This document contains no calculations or measurements, only machine-learned estimates of what each named method would give. Some random noise has been added.

With estimated DFT (r2SCAN), the energy of segregation (dopant at the optimal interface site minus dopant in the semiconductor) for the hydrogen interstitial located at the Si (001)/GdSi$_{2}$ boundary (remark: an idealized interface) is -1.6 eV.
For reference, the estimated DFT (r2SCAN) dopant segregation energy (positive if the dopant prefers the semiconductor interior to every interface site) for interstitial iron at the plane of contact between Nb$_{3}$Ge (A15) and Si (111) (remark: an idealized interface) is -2.4 eV.
Using estimated DFT (r2SCAN), we find that the minimum segregation energy (interface minus semiconductor interior, at the most favourable site) for the HfH$_{2}$/Si (001) interface with the Pt_i defect (remark: an idealized interface) is -2.3 eV.
The entry for interstitial boron at the interface of CoSi (FeSi type) on SiGe (110) (remark: an idealized interface) records the estimated DFT (r2SCAN) interface segregation energy as -3.5 eV.
What does estimated DFT (r2SCAN) give for the segregation energy (best interface site versus semiconductor bulk, negative values favour pile-up) of bismuth substituting for Si at the interface of Si$_{3}$Ge (001) with an overlayer of amorphous Al$_{2}$O$_{3}$ (remark: an idealized interface; a learned potential made the glass)? -1.70 eV.
For the LaGa$_{2}$/Si (001) heterointerface hosting substitutional gallium on the Si site (remark: an idealized interface), the minimum segregation energy (interface minus semiconductor interior, at the most favourable site) at the estimated DFT (r2SCAN) level of theory is about -1.3 eV.
In this work, the segregation energy (negative when the best interface site is more stable than a site inside the semiconductor) for interstitial hydrogen at the plane of contact between Be (hcp) and Si (110) (remark: an idealized interface) at the estimated DFT (r2SCAN) level is -1.35 eV.
Estimated DFT (r2SCAN) puts the interface segregation energy (referenced to the dopant inside the semiconductor, negative if the best interface site attracts it) for NiAs$_{2}$ on Si (001) with one titanium atom in an interstitial position at the interface (remark: an idealized interface) at -2.4 eV.
Estimated best-site segregation energy for indium occupying one Si site at the interface between amorphous ZrO$_{1.71}$N$_{0.19}$ and SiGe$_{3}$ (001) (remark: an idealized interface; a learned potential made the glass) (estimated DFT (r2SCAN)): about -0.3 eV.
Turning to an interface between ZrH and Si (110) containing one ruthenium atom in an interstitial position (remark: an idealized interface), the estimated DFT (r2SCAN) segregation energy (energy change on moving the dopant from inside the semiconductor to its most stable interface site) amounts to -2.6 eV.
Within estimated DFT (r2SCAN), the interfacial segregation energy (energy at the preferred interface site, taking the semiconductor interior as zero) for a single tin atom replacing Si at the interface of V$_{3}$Ge on Si (110) (remark: an idealized interface) comes to -0.6 eV.
The estimated DFT (r2SCAN) number for the interface segregation energy (lowest-energy interface site minus semiconductor bulk site) of an interface between Sb and Ge (110) containing a single tin atom replacing Ge (remark: an idealized interface) is about -0.1 eV.
Estimated DFT (r2SCAN) puts the segregation energy per atom (most stable interface position minus a position inside the semiconductor) for substitutional selenium at the interface of CaGe on Ge (110) (remark: an idealized interface) at -2.1 eV.
At the estimated DFT (r2SCAN) level, the energy of segregation (dopant at the optimal interface site minus dopant in the semiconductor) for amorphous TaYO$_{4}$ on Si (001) with the carbon interstitial at the interface (remark: an idealized interface; a learned potential made the glass) is -0.86 eV.
The table lists the estimated DFT (r2SCAN) dopant segregation energy (best interface site relative to the semiconductor interior, negative if the interface is preferred) for Sb (arsenic type) on Si (111) with an extra sodium atom between lattice sites at the interface (remark: an idealized interface) as about -2.72 eV.
The segregation energy (energy change on moving the dopant from inside the semiconductor to its most stable interface site) obtained with estimated DFT (r2SCAN) for a single fluorine interstitial at the interface of SiGe (001) with an overlayer of Ti$_{2}$AlC (remark: an idealized interface) is -1.7 eV.
If you need the segregation energy per atom (most stable interface position minus a position inside the semiconductor) for the germanium-on-Si substitution at the interface that Si (110) forms with VGe$_{2}$ (remark: an idealized interface), estimated DFT (r2SCAN) gives about 0.2 eV.
The estimated DFT (r2SCAN) value of the dopant segregation energy for the Li_i defect placed at the ErSb-on-SiGe (110) interface (remark: an idealized interface) is -1.2 eV.
